Surrogate-model predictions

## L12 NbIr₃(100) deposited on cubic ZrMo₂(111)
ML-estimated r²SCAN+rVV10 results
work of separation per unit area: 6 J/m^2

## I-42d CdSnAs2(110) on P-4m2 AlInAs2(112) [zincblende (110)]
ML-estimated r²SCAN+rVV10 results
work of separation per unit area: 1.5 J/m^2

## tetragonal Ti₅Se₄(100) deposited on tetragonal Hf₂Ge(112)
ML-estimated r²SCAN+rVV10 results
work of separation per unit area: 1.7 J/m^2

## P63mc MoN(11-20) on Pnma LaInO3(110)
ML-estimated r²SCAN+rVV10 results
remark: this method failed a lab check: work of separation
work of separation per unit area: 2.8 J/m^2

## monoclinic Co₂Al₉(101) deposited on rhombohedral B₆As(01-12)
ML-estimated r²SCAN+rVV10 results
remark: this method failed a lab check: work of separation
work of separation per unit area: 2.6 J/m^2

## P63/mmc InSe(0001) on C2/c CaAl4O7(110)
ML-estimated r²SCAN+rVV10 results
work of separation per unit area: 0.4 J/m^2

## Cmcm HfTe5(010) on R-3m KBiS2(11-20)
ML-estimated r²SCAN+rVV10 results
remark: this method failed a lab check: work of separation
work of separation per unit area: 0.3 J/m^2

## orthorhombic MgGeN₂(100) deposited on cubic Si(111)
ML-estimated r²SCAN+rVV10 results
work of separation per unit area: 2.7 J/m^2

## NiAl(110)/Pd₂Si(0001) stack
ML-estimated r²SCAN+rVV10 results
remark: this method has passed no lab check, and failed one on pairs that react
interface separation energy: 3 J/m^2

## cubic ScAs(100) deposited on hexagonal WS₂(0001)
ML-estimated r²SCAN+rVV10 results
remark: this method failed a lab check: work of separation
work of separation per unit area: 0.3 J/m^2

## P6/mmm MgB2(0001) on P6/mmm HfB2(10-11)
ML-estimated r²SCAN+rVV10 results
work of separation per unit area: 4.5 J/m^2

## α-Mg₃Sb₂(01-11) deposited on tetragonal Ca₄As₂O(101)
ML-estimated r²SCAN+rVV10 results
work of separation per unit area: 1.1 J/m^2

## Cmcm TaB(001) on P-3m1 La2O3(0001)
ML-estimated r²SCAN+rVV10 results
remark: this method failed a lab check: work of separation
work of separation per unit area: 1.9 J/m^2

## Im-3m W(110) on Pm-3m TlBr(110)
ML-estimated r²SCAN+rVV10 results
remark: this method failed a lab check: work of separation
work of separation per unit area: 1.1 J/m^2

## tetragonal AlGaAs₂(100) [zincblende (110)] deposited on cation-ordered rock-salt Li₃NbO₄(110)
ML-estimated r²SCAN+rVV10 results
work of separation per unit area: 0.8 J/m^2

## rhombohedral Ni₃C(01-12) deposited on orthorhombic CrB(021)
ML-estimated r²SCAN+rVV10 results
work of separation per unit area: 6.2 J/m^2

## Pm-3m SrMg(111) on Fd-3m LuIr2(111)
ML-estimated r²SCAN+rVV10 results
work of separation per unit area: 2.8 J/m^2

## orthorhombic NiGe(001) deposited on L12 ScRh₃(100)
ML-estimated r²SCAN+rVV10 results
work of separation per unit area: 3.9 J/m^2

## R-3c Ti2O3(11-20) on P4/mmm MnPt(101)
ML-estimated r²SCAN+rVV10 results
work of separation per unit area: 2.3 J/m^2

## Fm-3m HfB12(100) on F-43m BN(110)
ML-estimated r²SCAN+rVV10 results
remark: this method failed a lab check: work of separation
work of separation per unit area: 2.2 J/m^2

## hexagonal Sc₅Ge₃(10-10) deposited on tetragonal MgH₂(100)
ML-estimated r²SCAN+rVV10 results
remark: this method failed a lab check: work of separation
work of separation per unit area: 1.6 J/m^2

## Cmcm Nb2B3(010) on P4/nmm PbClF(001)
ML-estimated r²SCAN+rVV10 results
remark: this method failed a lab check: work of separation
work of separation per unit area: 1.2 J/m^2

## orthorhombic Y₃Ge₄(001) deposited on orthorhombic AlGaN₂(100) [wurtzite (11-20)]
ML-estimated r²SCAN+rVV10 results
remark: this method failed a lab check: work of separation
work of separation per unit area: 2 J/m^2

## P21 Te2O5(10-1) on F-43m AgI(111)B
ML-estimated r²SCAN+rVV10 results
work of separation per unit area: 0.3 J/m^2